Surrogate-model predictions

bixbyite In2O3, substitutional boron on the indium sublattice next to interstitial fluorine
functional: ML-estimated HSE06
binding energy of the neutral pair: 0.83 eV

α-Al2O3, Ge on Al's site next to Mo on Al's site
functional: estimated HSE06
pair binding energy (Ge_Al(-1) + Mo_Al(-2) → Ge_Al–Mo_Al(-3)): 0.06 eV

Sc2O3 (Ia-3), interstitially diffusing Be, q = +2, bixbyite
functional: estimated r2SCAN
rate-limiting migration barrier: 1.91 eV

zinc-blende ZnSe, interstitially diffusing S, q = -2
functional: surrogate r2SCAN
kinetic barrier to long-range diffusion: 0.97 eV

4H-SiC, S at a site normally held by C adjacent to the Na interstitial
functional: ML-estimated HSE06
binding energy of the pair in charge state +3: -0.91 eV

silicon, first-neighbour pair formed by In substituting for Si and Nb on the Si sublattice
functional: surrogate HSE06
stabilization energy of the pair in In_Si(-1) + Nb_Si(+1) → In_Si–Nb_Si(0): 0.84 eV

α-quartz SiO2 (P3221), extra, interstitial sodium atom beside magnesium at a silicon site
functional: ML-estimated HSE06
remark: shallow levels aren't counted
transition level below conduction band (0/-1): 5.68 eV

InGaZnO4 (P2/m), 0 state of Fe on interstitial sites, ordered crystalline
functional: surrogate HSE06
activation energy for migration: 0.45 eV